# Surrogate-model predictions for possibly hypothetical materials (not calculations)

Calculations on In0.375Al0.25Ga0.375Sb/InP grown on ZnSe0.5Te0.5(001) with ML-HSE06+SOC (remark: this method failed a lab check) yield a barrier height for electrons going from In0.375Al0.25Ga0.375Sb to InP of -0.45 eV.
With ML-HSE06+SOC, we obtain for Al0.625Ga0.375N/In0.25Ga0.75N on GaN(10−10) (remark: this method failed a lab check) a barrier height for electrons going from Al0.625Ga0.375N to In0.25Ga0.75N of -1.22 eV.
With ML-HSE06+SOC, we obtain for GaAs0.6875Sb0.3125/In0.3125Ga0.6875P on AlP0.3125Sb0.6875(110) (remark: this method failed a lab check) a barrier height for electrons going from GaAs0.6875Sb0.3125 to In0.3125Ga0.6875P of 0.09 eV.
Calculations on In0.75Ga0.25As/GaAs0.1875Sb0.8125 on In0.75Al0.25As(001) with ML-HSE06+SOC (remark: this method failed a lab check) yield a barrier height for electrons going from In0.75Ga0.25As to GaAs0.1875Sb0.8125 of 0.73 eV.
Calculations on GaAsSb (68.75% Sb)/GaAsSb (81.25% Sb) grown on GaSb(001) with ML-HSE06+SOC (remark: this method failed a lab check) yield a barrier height for electrons going from GaAs0.3125Sb0.6875 to GaAs0.1875Sb0.8125 of 0.11 eV.
With ML-HSE06+SOC, we obtain for GaSb/InGaP (93.75% In) grown on InAs(110) (remark: this method failed a lab check) a barrier height for electrons going from GaSb to In0.9375Ga0.0625P of -0.70 eV.
Calculations on AlP0.875Sb0.125/GaAs on GaAs(110) with ML-HSE06+SOC (remark: this method failed a lab check) yield a barrier height for electrons going from AlP0.875Sb0.125 to GaAs of 0.18 eV.
Calculations on AlGaAs (37.5% Al)/InAsP (50% P) grown on In0.9375Ga0.0625P(001) with ML-HSE06+SOC (remark: this method failed a lab check) yield a barrier height for electrons going from Al0.375Ga0.625As to InAs0.5P0.5 of -0.52 eV.
With ML-HSE06+SOC, we obtain for CdZnO (12.5% Cd)/InGaN (12.5% In) grown on GaN(0001) (remark: this method failed a lab check) a barrier height for electrons going from Cd0.125Zn0.875O to In0.125Ga0.875N of 0.32 eV.
With ML-HSE06+SOC, we obtain for InGaAs (43.75% In)/GaAsSb (50% Sb) grown on GaAs(001) (remark: this method failed a lab check) a barrier height for electrons going from In0.4375Ga0.5625As to GaAs0.5Sb0.5 of 0.53 eV.
With ML-HSE06+SOC, we obtain for GaSb/In0.8125Al0.1875As on InAs0.75P0.25(001) (remark: this method failed a lab check) a barrier height for electrons going from GaSb to In0.8125Al0.1875As of -0.72 eV.
Calculations on InGaAs (43.75% In)/InAlP (25% In) grown on InP(001) with ML-HSE06+SOC (remark: this method failed a lab check) yield a barrier height for electrons going from In0.4375Ga0.5625As to In0.25Al0.75P of 0.44 eV.
With ML-HSE06+SOC, we obtain for GaAsSb (87.5% Sb)/InAlAs (56.25% In) grown on In0.75Ga0.25As(001) (remark: this method failed a lab check) a barrier height for electrons going from GaAs0.125Sb0.875 to In0.5625Al0.4375As of -0.29 eV.
Calculations on In0.25Al0.6875Ga0.0625As/In0.125Al0.875As0.5625Sb0.4375 grown on GaSb(001) with ML-HSE06+SOC (remark: this method failed a lab check) yield a barrier height for electrons going from In0.25Al0.6875Ga0.0625As to In0.125Al0.875As0.5625Sb0.4375 of 0.28 eV.
With ML-HSE06+SOC, we obtain for GaSb/In0.9375Al0.0625As0.875Sb0.125 grown on GaSb(110) (remark: this method failed a lab check) a barrier height for electrons going from GaSb to In0.9375Al0.0625As0.875Sb0.125 of -0.84 eV.
Calculations on InGaAs (56.25% In)/InGaP (93.75% In) grown on In0.81Al0.19As(001) with ML-HSE06+SOC (remark: this method failed a lab check) yield a barrier height for electrons going from In0.5625Ga0.4375As to In0.9375Ga0.0625P of 0.38 eV.
With ML-HSE06+SOC, we obtain for In0.4375Ga0.5625As0.625P0.375/GaAsSb (43.75% Sb) grown on GaAs(110) (remark: this method failed a lab check) a barrier height for electrons going from In0.4375Ga0.5625As0.625P0.375 to GaAs0.5625Sb0.4375 of 0.17 eV.
With ML-HSE06+SOC, we obtain for In0.125Ga0.875As0.6875Sb0.3125/Al0.3125Ga0.6875P0.6875Sb0.3125 on GaSb(001) (remark: this method failed a lab check) a barrier height for electrons going from In0.125Ga0.875As0.6875Sb0.3125 to Al0.3125Ga0.6875P0.6875Sb0.3125 of 0.39 eV.
Calculations on InGaAs (50% In)/InGaAs (37.5% In) grown on InP(001) with ML-HSE06+SOC (remark: this method failed a lab check) yield a barrier height for electrons going from In0.5Ga0.5As to In0.375Ga0.625As of -0.01 eV.
With ML-HSE06+SOC, we obtain for ZnMgS (18.75% Zn)/InAlP (56.25% In) grown on GaAs(110) (remark: this method failed a lab check) a barrier height for electrons going from Zn0.1875Mg0.8125S to In0.5625Al0.4375P of -0.24 eV.
With ML-HSE06+SOC, we obtain for In0.1875Al0.25Ga0.5625As/In0.375Al0.625As0.875Sb0.125 grown on GaAs(001) (remark: this method failed a lab check) a barrier height for electrons going from In0.1875Al0.25Ga0.5625As to In0.375Al0.625As0.875Sb0.125 of 0.09 eV.
With ML-HSE06+SOC, we obtain for InAlAs (12.5% In)/Hg0.1875Zn0.8125Se0.8125Te0.1875 grown on InP(001) (remark: this method failed a lab check) a barrier height for electrons going from In0.125Al0.875As to Hg0.1875Zn0.8125Se0.8125Te0.1875 of -0.52 eV.
Calculations on InGaAs (12.5% In)/AlAsSb (18.75% Sb) grown on GaAs(001) with ML-HSE06+SOC (remark: this method failed a lab check) yield a barrier height for electrons going from In0.125Ga0.875As to AlAs0.8125Sb0.1875 of 0.18 eV.
Calculations on In0.125Ga0.875As0.1875Sb0.8125/In0.1875Al0.8125As0.4375Sb0.5625 grown on GaSb(001) with ML-HSE06+SOC (remark: this method failed a lab check) yield a barrier height for electrons going from In0.125Ga0.875As0.1875Sb0.8125 to In0.1875Al0.8125As0.4375Sb0.5625 of 0.58 eV.